Read every value below as a machine-learned estimate of what the stated method would give, not as a calculation or measurement. Some random noise has been added.

As for the Co interstitial immediately neighbouring substitutional W in Ge, the binding energy (drop in energy from two distant neutral defects to one neutral pair) with ML-HSE06 comes out at 1.33 eV.
Applied to Ru at an interstitial site trapped by the vacancy-centred Se4V cluster in germanium, ML-HSE06 gives the trapping energy (energy released when the neutral cluster binds one more neutral interstitial) as 1.28 eV.
In the case of the first-neighbour pair formed by the Mn_i defect and interstitial Au in SiGe, ordered as zinc blende (the real alloy is random), the association energy (energy released on pairing, with all species neutral) from ML-HSE06 is about 0.81 eV.
In the case of the defect in germanium made by adding interstitial Na to a monovacancy with three S substituted in its first shell, the trapping energy (energy released when the neutral cluster binds one more neutral interstitial) from ML-HSE06 is 2.7 eV.
The ML-HSE06 value of the binding energy (separated minus paired, all defects neutral) for Br at a site normally held by Si adjacent to one Sr atom in place of a host Si atom in SiGe, ordered as zinc blende (the real alloy is random) is 1.9 eV.
Within the ML-HSE06 approximation, the neutral complex binding energy for the nearest-neighbour configuration of N substituting for Ge and Co at a site normally held by Ge in Ge takes the value 1.5 eV.
At the ML-HSE06 level, the binding energy (drop in energy from two distant neutral defects to one neutral pair) for Ge (Fd-3m) with interstitial W sitting right next to one Co atom in place of a host Ge atom is 2.11 eV.
Result for an interstitial Cu atom next to Zr at an interstitial site in Si (Fd-3m) (remark: all defects neutral), ML-HSE06 level, defect-pair binding energy: 0.85 eV.
Density functional theory with ML-HSE06 puts the attachment energy (one extra neutral interstitial joining a neutral cluster, positive if bound) for interstitial Zn held at a vacancy with two Si on neighbouring lattice sites in Ge (Fd-3m) at about 4.7 eV.
Method: ML-HSE06; property: neutral-interstitial binding energy; structure: the complex formed when the Ni interstitial joins a vacancy whose nearest neighbours include four S in Si; value: 0.3 eV.
The ML-HSE06 functional places the pair binding energy (energy of the isolated neutral defects minus that of the neutral pair) for an extra Fe atom between lattice sites immediately neighbouring an extra Pt atom between lattice sites in Ge (Fd-3m) at 1.45 eV.
